These calculated values have been blurred a little, so none is exact

Q: What does approximate HSE give for the Zr–Hf complex (Zr_Al–Hf_Al) in alpha-Al2O3 (remark: some electrons of Hf_Al–Zr_Al(-3) may be the host's own; some electrons of Hf_Al(-2) may be the host's own)?
A: The binding energy (positive if they attract) (Hf_Al(-2) + Zr_Al(-1) → Hf_Al–Zr_Al(-3)) is 2.33 eV.

Task: estimate the approximate HSE result for the F–Nb complex (F_i–Nb_Hf) in baddeleyite-type HfO2 (remark: Nb_Hf–F_i can rearrange into a lower defect; the host may rearrange around F_i(0); F_i can rearrange into a lower defect).
Answer: binding energy (positive if they attract) (between neutral defects) 2.54 eV

Q: What does approximate HSE give for the N–Al complex (N_O–Al_Zn) in GaInO4Zn [No. 10] (chemically ordered alloy) (remark: Al_Zn–N_O(+5) has rearranged away from the named sites; Al_Zn–N_O(+5) may not be converged; the host may rearrange around Al_Zn–N_O(+5); N_O(+5) may not be converged)?
A: The binding energy (positive if they attract) (Fermi level at the valence band's top) is -2.06 eV.

Task: estimate the approximate HSE result for the P–B complex (P_Si–B_Si) in low quartz (O2Si).
Answer: binding energy (positive if they attract) (between neutral defects) 5.8 eV

Q: What does approximate HSE give for the In–Al complex (In_Sn–Al_Sn) in rutile O2Sn (remark: the host may rearrange around Al_Sn–In_Sn(+1))?
A: The binding energy (positive if they attract) (Al_Sn(+1) + In_Sn(0) → Al_Sn–In_Sn(+1)) is 0.88 eV.

Q: What does approximate HSE give for Hf on Al's site next to Si on Al's site in wurtzite AlN [P63mc]?
A: The binding energy (positive if they attract) (Hf_Al(-1) + Si_Al(+1) + e⁻ → Hf_Al–Si_Al(-1)) is 1.72 eV.

Task: estimate the approximate HSE result for the O–Hf complex (O_i–Hf_Si) in beta-N4Si3.
Answer: binding energy (positive if they attract) (Hf_Si(0) + O_i(0) → Hf_Si–O_i(0)) 0.86 eV

Task: estimate the approximate HSE result for the vacancy–O complex (V_Si–O_C) in 4H-CSi [No. 186] (remark: v_Si can rearrange into a lower defect).
Answer: binding energy (positive if they attract) (between neutral defects) 5.85 eV

Task: estimate the approximate HSE result for the vacancy–C complex (V_Ga–C_N) in alpha-GaN (remark: C_N–v_Ga can rearrange into a lower defect).
Answer: binding energy (positive if they attract) (C_N(-1) + v_Ga(-2) → C_N–v_Ga(-3)) -0.31 eV

Q: What does approximate HSE give for the H–S complex (H_i–S_P) in 3C-GaP?
A: The binding energy (positive if they attract) (between neutral defects) is 2.09 eV.

Q: What does approximate HSE give for the Zn–Na complex (Zn_Cu–Na_Cu) in cuprite Cu2O?
A: The binding energy (positive if they attract) (Na_Cu(0) + Zn_Cu(+1) → Na_Cu–Zn_Cu(+1)) is 0.17 eV.

Q: What does approximate HSE give for the Li–Pt complex (Li_i–Pt_Si) in diamond cubic Si?
A: The binding energy (positive if they attract) (between neutral defects) is 0.92 eV.

Task: estimate the approximate HSE result for the Ga–C complex (Ga_Hf–C_O) in HfO4Zr [No. 7] (chemically ordered alloy).
Answer: binding energy (positive if they attract) (C_O(-2) + Ga_Hf(-1) → C_O–Ga_Hf(-3)) 0.01 eV

Task: estimate the approximate HSE result for the H–Ta complex (H_i–Ta_Zr) in monoclinic O2Zr.
Answer: binding energy (positive if they attract) (Ta_Zr(+1) + H_i(-1) → Ta_Zr–H_i(0)) 0.46 eV

Task: estimate the approximate HSE result for the vacancy–N complex (V_O–N_O) in β-Ga2O3.
Answer: binding energy (positive if they attract) (N_O(+1) + v_O(+2) → N_O–v_O(+3)) -0.6 eV

Task: estimate the approximate HSE result for the Mg–As complex (Mg_C–As_C) in cubic diamond (C).
Answer: binding energy (positive if they attract) (As_C(+1) + Mg_C(0) → As_C–Mg_C(+1)) 2.42 eV